All results below come from a machine-learned surrogate that estimates what the named method would give; none is a calculation or measurement. Some random noise has been added.

Within the ML-r2SCAN+rVV10 approximation, the work of adhesion (energy per area to part the interface into relaxed surfaces, leaving the impurity where the energy is lower) for the interface between Y(0001) and Ta<sub>2</sub>C(01-11) containing Cl impurities at 5.7e14 cm⁻² (remark: this method has passed no lab check, and failed one on pairs that react) takes the value 1.4 J m-2.
We report the ML-r2SCAN+rVV10 relaxed work of separation (impurity left on the energetically preferred surface) for W(110) deposited over 6.0e14 N atoms per square centimetre on ZnO(10-10) (remark: this method failed a lab check: a work of adhesion's change between two substrates) as 1.5 J m-2.
We consider the Ru interstitial placed at the Au-on-Si(111) interface (remark: an idealized interface), for which the ML-DFT (r2SCAN) segregation energy (best interface site versus semiconductor bulk, negative values favour pile-up) is about -1.38 eV.
The entry for MoB(110) coated with Ce(111), with 0.88 ML of F at the boundary (remark: not checked against measurements) records the ML-DFT (r2SCAN) interfacial work of separation as 2.5 J m-2.
Q: What is the ML-hybrid DFT (HSE06) binding energy for neutral defects (isolated defects minus complex) for the palladium-yttrium pair (Pd$_\text{i}$–Y$_\text{Hf}$) in o-HfO$_{2}$ (Pca2$_{1}$, No. 29)? A: 4.8 eV.
Turning to Br(O)-N(O) in corundum (Al2O3), the ML-hybrid DFT (HSE06) Eb (neutral defects, positive means attraction) amounts to about 5.3 eV.
In ML-hybrid DFT (HSE06), the binding energy (positive if they attract) (between neutral defects) associated with Mn on B's site next to interstitial S in cubic BAs (F-43m) is 1.9 eV.
With exchange and correlation described by ML-hybrid DFT (HSE06), the binding energy (positive if they attract) (between neutral defects) for a nearest-neighbor Al_Ge–Ni_Ge pair in zinc-blende Si₀.₅Ge₀.₅ (F4̄3m, cubic, modeled as an ordered alloy) is about 0.02 eV.
The ML-DFT (r2SCAN) number for the relaxed work of separation (impurity left on the energetically preferred surface) of the TiN(001)/MoB(112) stack with 1.0e15 atoms/cm² of F between the layers (remark: not checked against measurements) is 0.91 J m-2.
This section concerns a layer of Cu(111) on a substrate of MgGa<sub>2</sub>O<sub>4</sub>(001) with 5.8e14 atoms/cm² of Ti sandwiched between them (remark: this method failed a lab check: a work of adhesion's change between two substrates), whose relaxed separation work (lower of the values for leaving the impurity on the film or on the substrate) in ML-r2SCAN+rVV10 is 2.4 J m-2.
ML-DFT (r2SCAN) bulk-to-interface transfer energy (dopant energy at the best interface site minus that in the semiconductor) for a single Zn interstitial where Rh<sub>2</sub>Si meets Si(110) (remark: an idealized interface): -2.2 eV.
Within ML-DFT (r2SCAN), the relaxed work of separation (impurity left on the energetically preferred surface) for the Sn(100)/TiSi(210) junction incorporating O at an areal density of 11.7 nm^-2 (remark: not checked against measurements) comes to about 0.19 J m-2.
Entry for the Ge_Ga–Nb_i center in wurtzite gallium(III) nitride: ML-hybrid DFT (HSE06) binding energy (positive if they attract) (between neutral defects) = 0.6 eV.
ML-hybrid DFT (HSE06) puts the binding energy (positive if they attract) (between neutral defects) for Li on B's site next to Sb on B's site in h-BN (P63/mmc) at 4.95 eV.
For a defect pair of C incorporated on the Si sublattice and Sc in an interstitial position in zinc-blende SiGe (an ordered alloy), we find the ML-hybrid DFT (HSE06) association energy for neutral defects (positive = bound) to be 0.6 eV.
Using ML-hybrid DFT (HSE06), we find that the binding energy (positive if they attract) (between neutral defects) for a Sb–Zn defect pair (Sb_O–Zn_i) in wurtzite ZnO (#186) is about 1.4 eV.
